Estimated by a model fitted to DFT

film of monoclinic NbAs2(001) on hexagonal WB2(0001) by ML-predicted r2SCAN+rVV10 => work of separation 4.22 J/m²
film of monoclinic MoO2(010) on CdI2-type PdTe2(0001) by ML-predicted r2SCAN+rVV10 => work of separation 0.42 J/m²
film of tetragonal FePt(001) on cubic LaPd3(110) by ML-predicted r2SCAN+rVV10 => work of separation 3.41 J/m²
Im-3m Fe(100) on Fm-3m Pd(111) by ML-predicted r2SCAN+rVV10 => work of separation 4.24 J/m²
film of face-centered cubic Al(100) on trigonal MgAl2C2(0001) by ML-predicted r2SCAN+rVV10 (remark: this method failed a lab check: work of separation) => work of separation 1.35 J/m²
film of hexagonal Mg(10-11) on cubic LaSe(100) by ML-predicted r2SCAN+rVV10 => work of separation 0.85 J/m²
film of orthorhombic PdGe(111) on hexagonal Nb2GaC(0001) by ML-predicted r2SCAN+rVV10 => work of separation 4.12 J/m²
film of hexagonal LaBr3(11-20) on tetragonal BaHI(001) by ML-predicted r2SCAN+rVV10 => work of separation 0.31 J/m²
film of rhombohedral B(11-20) on orthorhombic CdP2(100) by ML-predicted r2SCAN+rVV10 => work of separation 1.43 J/m²
Ba(110) on TiN(001) (rock salt structure) by ML-predicted r2SCAN+rVV10 (remark: this method has passed no lab check, and failed one on pairs that react) => work of separation 0.93 J/m²
film of hexagonal Zr5Al3C(10-10) on trigonal CdAs2O6(10-10) by ML-predicted r2SCAN+rVV10 (remark: this method failed a lab check: work of separation) => work of separation 4.44 J/m²
film of rhombohedral RbNdS2(10-14) on cubic BaO(100) by ML-predicted r2SCAN+rVV10 => work of separation 0.59 J/m²
film of bcc Cr(100) on rhombohedral KDyS2(0001) by ML-predicted r2SCAN+rVV10 (remark: this method failed a lab check: work of separation) => work of separation 0.29 J/m²
P-6m2 NbN(10-10) on Fm-3m ScB12(111) by ML-predicted r2SCAN+rVV10 => work of separation 2.92 J/m²
film of cubic SrTiO3(100) on hexagonal MgTe(11-20) by ML-predicted r2SCAN+rVV10 => work of separation 0.81 J/m²
film of orthorhombic Zr3AlN(001) on hexagonal YB2(10-11) by ML-predicted r2SCAN+rVV10 => work of separation 2.68 J/m²
film of hcp Er(0001) on tetragonal WSi2(110) by ML-predicted r2SCAN+rVV10 => work of separation 3.73 J/m²
R-3m Ba3P2O8(0001) on R-3c IrF3(01-12) by ML-predicted r2SCAN+rVV10 => work of separation 0.49 J/m²
P63/mmc MoSe2(0001) on I-42m Cu2ZnGeSe4(001) by ML-predicted r2SCAN+rVV10 => work of separation 0.38 J/m²
film of P-Ti3AlC(100) on tetragonal FeNi(100) by ML-predicted r2SCAN+rVV10 => work of separation 3.73 J/m²
film of α-BaCu2Se2(101) on trigonal CaZn2As2(0001) by ML-predicted r2SCAN+rVV10 => work of separation 0.78 J/m²
film of hexagonal YSi2(10-10) on cotunnite-type BaH2(100) by ML-predicted r2SCAN+rVV10 (remark: this method failed a lab check: work of separation) => work of separation 0.95 J/m²
film of orthorhombic TlAgTe(001) on cubic C(111) by ML-predicted r2SCAN+rVV10 => work of separation 1.53 J/m²
film of cubic FeNi3(100) on hexagonal Re(10-11) by ML-predicted r2SCAN+rVV10 => work of separation 5.98 J/m²